Machine-learning estimates, not calculations

## tetragonal Ti5Te4 (110)/rhombohedral NiS (11-20)
ML-estimated r²SCAN+rVV10 results
interfacial work of separation: 0.84 J/m²

## cubic MgS (100)/orthorhombic LaAsTe (001)
ML-estimated r²SCAN+rVV10 results
interfacial work of separation: 0.58 J/m²

## hexagonal TaS2 (0001)/tetragonal Sr3Ti2O7 (001)
ML-estimated r²SCAN+rVV10 results
remark: this method failed a lab check: work of separation
interfacial work of separation: 0.61 J/m²

## monoclinic Cu6Sn5 (001)/monoclinic NbAs2 (001)
ML-estimated r²SCAN+rVV10 results
interfacial work of separation: 2.19 J/m²

## Fm-3m VN(100) on I-43d Cu15Si4(100)
ML-estimated r²SCAN+rVV10 results
interfacial work of separation: 1.93 J/m²

## cubic BaMoO3 (110)/hexagonal Hf (10-11)
ML-estimated r²SCAN+rVV10 results
interfacial work of separation: 3.19 J/m²

## Cu (111) deposited on NaCl (001)
ML-estimated r²SCAN+rVV10 results
remark: this method failed a lab check: a work of adhesion's change between two substrates
interfacial work of separation: 0.43 J/m²

## hexagonal PbI2 (0001) [4H polytype]/rhombohedral KHoS2 (0001)
ML-estimated r²SCAN+rVV10 results
interfacial work of separation: 0.18 J/m²

## orthorhombic PdSi (101)/cubic PbS (100)
ML-estimated r²SCAN+rVV10 results
remark: this method failed a lab check: work of separation
interfacial work of separation: 0.99 J/m²

## tetragonal Nb5Se4 (100)/tetragonal Mo5Si3 (100)
ML-estimated r²SCAN+rVV10 results
interfacial work of separation: 1.78 J/m²

## hexagonal InGaO3 (0001)/columbite-type MgNb2O6 (100)
ML-estimated r²SCAN+rVV10 results
interfacial work of separation: 0.93 J/m²

## R-3c Ti2O3(0001) on Fd-3m YRh2(111)
ML-estimated r²SCAN+rVV10 results
interfacial work of separation: 2.67 J/m²

## tetragonal V8N (100)/cubic MgSe (100)
ML-estimated r²SCAN+rVV10 results
remark: this method failed a lab check: work of separation
interfacial work of separation: 1.93 J/m²

## half-Heusler NdPdBi (110)/orthorhombic Sb2Se3 (100)
ML-estimated r²SCAN+rVV10 results
interfacial work of separation: 0.96 J/m²

## R-3m RbTmO2(0001) on F-43m CdS(110)
ML-estimated r²SCAN+rVV10 results
interfacial work of separation: 0.31 J/m²

## cubic PrH2 (110)/orthorhombic InPO4 (001)
ML-estimated r²SCAN+rVV10 results
remark: this method failed a lab check: work of separation
interfacial work of separation: 2 J/m²

## monoclinic Pt3Si (10-1)/tetragonal CoPt (001)
ML-estimated r²SCAN+rVV10 results
interfacial work of separation: 3.68 J/m²

## cubic TiIr3 (110)/rhombohedral SrSn2As2 (0001)
ML-estimated r²SCAN+rVV10 results
interfacial work of separation: 2.37 J/m²

## P4mm PbTiO3(100) on P-3m1 La2O2Se(0001)
ML-estimated r²SCAN+rVV10 results
interfacial work of separation: 1.72 J/m²

## pyrite CuS2 (110)/cubic KMgF3 (110)
ML-estimated r²SCAN+rVV10 results
remark: this method failed a lab check: work of separation
interfacial work of separation: 0.63 J/m²

## tetragonal MnIr (110)/fluorite-type PtIn2 (111)
ML-estimated r²SCAN+rVV10 results
interfacial work of separation: 2.74 J/m²

## TiN (001) deposited on Al-ended LiAlO2 (101)
ML-estimated r²SCAN+rVV10 results
remark: this method failed a lab check: a work of adhesion's change between two substrates
interfacial work of separation: 1.24 J/m²

## cubic Nb3Ge (100)/orthorhombic HfSi (210)
ML-estimated r²SCAN+rVV10 results
interfacial work of separation: 3.82 J/m²

## CsCl-type TbMg (111)/B2 ThTe (110)
ML-estimated r²SCAN+rVV10 results
interfacial work of separation: 1.64 J/m²

## Fm-3m RbH(110) on P63/mmc WSe2(0001)
ML-estimated r²SCAN+rVV10 results
interfacial work of separation: 0.27 J/m²

## cubic TiC (100)/orthorhombic TiSi (110)
ML-estimated r²SCAN+rVV10 results
interfacial work of separation: 2.2 J/m²

## V (110) deposited on IrO2 (100)
ML-estimated r²SCAN+rVV10 results
remark: this method has passed no lab check, and failed one on pairs that react
interfacial work of separation: 5.95 J/m²

## Pm-3m Cu3Au(111) on Pm-3m YbIn(100)
ML-estimated r²SCAN+rVV10 results
interfacial work of separation: 2.51 J/m²

## orthorhombic Bi2TeO5 (100)/monoclinic ZrS3 (001)
ML-estimated r²SCAN+rVV10 results
interfacial work of separation: 0.26 J/m²

## Cu (111) deposited on BaF2 (110)
ML-estimated r²SCAN+rVV10 results
remark: this method failed a lab check: a work of adhesion's change between two substrates
interfacial work of separation: 0.38 J/m²

## β-Co (100)/rhombohedral La4Ti3O12 (10-14)
ML-estimated r²SCAN+rVV10 results
remark: this method failed a lab check: work of separation
interfacial work of separation: 1.09 J/m²

## cubic SrMg (110)/orthorhombic Zn2SnO4 (010) [spinel (110)]
ML-estimated r²SCAN+rVV10 results
remark: this method failed a lab check: work of separation
interfacial work of separation: 3.7 J/m²